# Output of a DFT surrogate for possibly hypothetical materials (not calculations)

ML-r2SCAN+rVV10 gives a-ZnO-Ga2O3-SnO2 (25.8 mol% Ga2O3 and 21.4 mol% SnO2, balance ZnO) (remark: a learned potential made the glass) a formation energy of -1.8 eV/atom.
ML-HSE06 + SOC gives the ZnCdSe (50% Zn)–InAsP (81.25% P) heterointerface, strained to InP (110) (remark: this method failed a lab check) a hole barrier from the first layer into the second of -0.6 eV.
ML-DFT (r2SCAN) gives the silica/crystalline molybdenum mononitride interface (remark: a learned potential made the glass) a unrelaxed work of separation of 1.1 J/m².
ML-hybrid DFT (HSE06) gives GeSnB2As4O13 (P21, monoclinic) a static dielectric constant of 5.9.
ML-r2SCAN with hybrid band edges predicts that amorphous Ho0.6N0.4O1.5 on 4H-SiC (remark: a learned potential made the glass; this method failed a lab check; 4f levels left out) has an electron barrier of 0.1 eV.
ML-r2SCANh gives Ca2La3YO8 (C2/m, monoclinic) (remark: without LO-TO splitting) a highest zone-center phonon frequency of 564 cm-1.
ML-r2SCAN+rVV10 gives ML tin selenide in contact with ruthenium dioxide (110) a unrelaxed work of separation of 1.8 J/m².
ML-hybrid DFT (HSE06) gives Na2MgH4 (I4/mmm, tetragonal) an estimated band gap of 4.5 eV.
ML-DFT (r2SCAN) gives CsTa2O5F(101) (P41212, tetragonal) (from the bulk band edges) an ionization energy of 7.0 eV.
ML-r2SCAN+rVV10 with HSE06 band edges gives a palladium monosilicide (111) contact on cadmium telluride (110) (remark: this method failed a lab check) an electron barrier of 0.4 eV.
ML-DFT (r2SCAN) predicts that SrCu2Ge2(111) (P4/nmm, tetragonal) has a work function of 3.7 eV.
ML-DFT (r2SCAN) predicts that a ZrMo2/zinc oxide (000-1) Schottky contact has an interface energy of -3.9 J/m².
an ML model of a dielectric-dependent hybrid + SOC predicts that the LaAl0.5In0.5O3–K0.5Ag0.5Ta0.25Nb0.75O3 heterointerface, strained to Ba0.5Pb0.5Zr0.5Ti0.5O3 (001) (remark: this method failed a lab check) has an electron barrier from the first layer into the second of -2.9 eV.
ML-r2SCAN+rVV10 predicts that ThZr2O6(10-10) (P-31m, trigonal) has a surface energy of 1.5 J/m2.
ML-DFT (r2SCAN) gives a Sc3CoC4/gallium nitride (000-1) Schottky contact an interface energy of 0.1 J/m².
ML-DFT (r2SCAN) predicts that AcMgAgP2 (P3m1, trigonal) (remark: without LO-TO splitting) has a highest zone-center phonon frequency of 317 cm-1.
ML-DFT (r2SCAN) predicts that NiAgTaS4 (Imma) has a plasma frequency of 0.7 eV.
ML-DFT (r2SCAN) predicts that the alumina/FeIr interface (remark: a learned potential made the glass) has a unrelaxed work of separation of 1.7 J/m².
ML-r2SCAN+rVV10 gives Cs and Cd on each other's sites in CsCd2Cl5 (I4/mcm) (charge: 0) an energy to exchange two nearby atoms of 1.9 eV.
ML-DFT (r2SCAN) predicts that Y3Mg9Zn8Cu7 (P63mc, hexagonal) has a shear modulus of 37 GPa.
ML-r2SCAN+rVV10 with HSE06 band edges gives α-cristobalite-type silica(111) covered by scandium trialuminide (111) an electron barrier of 4.0 eV.
ML-r2SCAN+rVV10 with HSE06 band edges gives a neodymium antimonide (100) contact on neodymium disulfide (100) (remark: this method failed a lab check; 4f levels left out) an electron barrier of -0.2 eV.
ML-r2SCAN+rVV10 predicts that Ca-terminated calcium stannate (010) covered by CuZn(110) (remark: this method failed a lab check) has a work of separation of 0.9 J/m².
ML-DFT (r2SCAN) predicts that Y2OSe2 (Ibam) has a static dielectric constant of 20.
ML-DFT (r2SCAN) predicts that the (010) surface of ScGaAl6 (Cm) has an adsorption energy of OOH by r2SCAN of 2.3 eV.
ML-r2SCAN+rVV10 with HSE06 band edges gives Mg vacancy in CuMgAlS3 (Cm) (in the growth that favours it most) (remark: further charges may be stable) a formation energy with Fermi level in mid gap of 0.0 eV.
ML-DFT (r2SCAN) gives K4Ho3AlSi12O32 (P21) a static dielectric constant of 7.
an ML model of a dielectric-dependent hybrid + SOC predicts that the β-(Al0.25Ga0.75)2O3–β-(Al0.75In0.25)2O3 heterointerface, strained to β-AlIn0.25Ga0.75O3 (−201) (remark: this method failed a lab check) has an electron barrier from the first layer into the second of 0.7 eV.
ML-DFT (r2SCAN) gives amorphous SiO2/HfO2 with a mixed-oxide dipole layer (50% C, 50% P) (remark: a learned potential made the glass; this method failed a lab check; the HfO2 is largely crystalline) a threshold shift of -0.58 V.
ML-r2SCAN+rVV10 gives indium nitride (11-20) covered by sodium sulfide (110) (remark: this method failed a lab check) a work of separation of 0.9 J/m².
ML-DFT (r2SCAN) gives Ba11Nb3Hg3Bi6O36 (Fm-3m, cubic) a bulk modulus of 131 GPa.
ML-DFT (r2SCAN) predicts that an Ag3In/gallium arsenide (001) Schottky contact has an interface energy of 0.7 J/m².